Surrogate-model predictions

Calculations on a film of TiO(001) on Ir(111) with estimated r2SCAN+rVV10 yield a work of separation W$_{sep}$ of 3.96 J/m2. Calculations on P63/mmc Co(10-11) on I41/amd YSi2(101) with estimated r2SCAN+rVV10 yield a work of separation W$_{sep}$ of 3.7 J/m2. Calculations on Pm-3m MgAu(111) on P63/mmc TaS2(0001) with estimated r2SCAN+rVV10 yield a work of separation W$_{sep}$ of 1.56 J/m2. Calculations on a film of BaMoO$_{4}$(001) on BaZnF$_{4}$(010) with estimated r2SCAN+rVV10 yield a work of separation W$_{sep}$ of 0.57 J/m2. Calculations on a film of Pb$_{2}$OClF(010) on Sr$_{3}$Ti$_{2}$O$_{7}$(001) with estimated r2SCAN+rVV10 yield a work of separation W$_{sep}$ of 0.34 J/m2. With estimated r2SCAN+rVV10, we obtain for Pm-3m SmRh(100) on P63mc InN(10-10) (remark: this method failed a lab check: work of separation) a work of separation W$_{sep}$ of 3.03 J/m2. With estimated r2SCAN+rVV10, we obtain for a film of PdCoO$_{2}$(0001) on AgGaS$_{2}$(103) (remark: this method failed a lab check: work of separation) a work of separation W$_{sep}$ of 2.64 J/m2. With estimated r2SCAN+rVV10, we obtain for a film of Nb$_{4}$O$_{5}$(201) on MgF$_{2}$(110) (remark: this method failed a lab check: work of separation) a work of separation W$_{sep}$ of 0.93 J/m2. With estimated r2SCAN+rVV10, we obtain for a film of Mo$_{3}$B$_{2}$(100) on KGa$_{3}$(112) (remark: this method failed a lab check: work of separation) a work of separation W$_{sep}$ of 2.72 J/m2. Calculations on a film of SiO$_{2}$(100) [P4$_{1}$2$_{1}$2] on hexagonal CdS(11$\bar{2}$0) with estimated r2SCAN+rVV10 yield a work of separation W$_{sep}$ of 1.25 J/m2. Calculations on P63/mcm Hf5Al3N(0001) on Pnma ZrGe(001) with estimated r2SCAN+rVV10 yield a work of separation W$_{sep}$ of 3.23 J/m2. Calculations on I4/mmm Ca4P2O(001) on P63cm GdInO3(10-10) with estimated r2SCAN+rVV10 yield a work of separation W$_{sep}$ of 1.98 J/m2. With estimated r2SCAN+rVV10, we obtain for a film of WN(10$\bar{1}$2) on IrO$_{2}$(110) a work of separation W$_{sep}$ of 3.97 J/m2. Calculations on a film of Ho(0001) on cubic GaN(110) with estimated r2SCAN+rVV10 (remark: this method failed a lab check: work of separation) yield a work of separation W$_{sep}$ of 3.07 J/m2. Calculations on a film of Fe(110) on PbCl$_{2}$(001) with estimated r2SCAN+rVV10 (remark: this method failed a lab check: work of separation) yield a work of separation W$_{sep}$ of 1.14 J/m2. With estimated r2SCAN+rVV10, we obtain for Al$_{3}$Sc(111) deposited on B-terminated MgB$_{2}$(0001) (remark: this method has passed no lab check, and failed one on pairs that react) a work of separation W$_{sep}$ of 4.12 J/m2.